Machine-learning estimates, not calculations

Task: estimate the ML-estimated HSE06 result for the magnesium-titanium pair (Mg_Si–Ti_Si) in 3C-SiC (F-43m, #216) (remark: shallow levels aren't counted).
Answer: ε(+/0) − Ev 0.04 eV

Q: What does ML-HSE06 give for the phosphorus-lithium pair (P_O–Li_i) in monoclinic HfO2?
A: The binding energy of the complex for P_O^{•••••••} + Li_i^{•} → (P_O–Li_i)^{••••••••} (energy cost of separating the pair) is -1.01 eV.

Task: estimate the ML-predicted r2SCAN result for N migration by the interstitial mechanism in GeO2 (P3121) (α-quartz, charge -3).
Answer: migration barrier 1.57 eV

Q: What does ML-HSE06 give for the silver–vacancy pair (Ag_Si–Va_Si) in diamond cubic Si?
A: The binding energy of the complex for Ag_Si^{×} + Va_Si′ → (Ag_Si–Va_Si)′ (energy cost of separating the pair) is 3.33 eV.

Task: estimate the ML-estimated HSE06 result for the selenium-silicon pair (Se_P–Si_Ga) in zinc-blende GaP (F-43m, #216) (remark: shallow levels aren't counted).
Answer: ε(2+/0) − Ev 2.01 eV

Task: estimate the ML-predicted HSE06 result for the vacancy-potassium pair (Va_Ga–K_i) in β-Ga2O3.
Answer: binding energy of the complex for neutral pair from neutral constituents (energy cost of separating the pair) 4.65 eV

Q: What does ML-estimated HSE06 give for interstitial Co next to interstitial Mn in wurtzite GaN (P63mc) (remark: shallow levels aren't counted)?
A: The ε(2+/+) − Ev is 1.87 eV.

Q: What does ML-predicted HSE06 give for the sulfur-scandium pair (S_O–Sc_Al) in rhombohedral perovskite AlLaO3 (remark: shallow levels aren't counted)?
A: The ε(6+/4+) − Ev is 0.6 eV.

Q: What does ML-predicted HSE06 give for a defect pair of a magnesium-on-zirconium substitution and a vanadium interstitial in m-ZrO2 (remark: shallow levels aren't counted)?
A: The ε(+/0) − Ev is 2.94 eV.

Task: estimate the ML-HSE06 result for interstitial Li next to interstitial vanadium (V, which isn't a vacancy) in alpha-quartz SiO2 (P3221).
Answer: binding energy of the complex for Li_i^{•} + vanadium_i^{•} → (Li_i–vanadium_i)^{••} (energy cost of separating the pair) -0.93 eV

Q: What does ML-r2SCAN give for aluminum hopping between interstitial positions in cuprite Cu2O (charge state +3)?
A: The migration barrier is 0.71 eV.

Q: What does ML-estimated HSE06 give for Cd on Si's site next to interstitial H in beta-Si3N4 (P63/m) (remark: shallow levels aren't counted)?
A: The ε(+/0) − Ev is 0.09 eV.

Task: estimate the ML-HSE06 result for Sc on Al's site next to Sr on Al's site in wurtzite AlN (P63mc).
Answer: binding energy of the complex for Sc_Al^{×} + Sr_Al^{•} → (Sc_Al–Sr_Al)^{•} (energy cost of separating the pair) 0.1 eV

Task: estimate the ML-estimated HSE06 result for hydrogen hopping between interstitial positions in ordered crystalline ZnGaInO4 (charge state -1).
Answer: migration barrier 1.04 eV

Task: estimate the ML-r2SCAN result for selenium hopping between interstitial positions in ordered zinc-blende Si0.5Ge0.5 (charge state +1).
Answer: migration barrier 1.34 eV

Q: What does ML-HSE06 give for the hafnium-vacancy pair (Hf_B–Va_N) in cubic BN (remark: shallow levels aren't counted)?
A: The ε(2+/+) − Ev is 2.35 eV.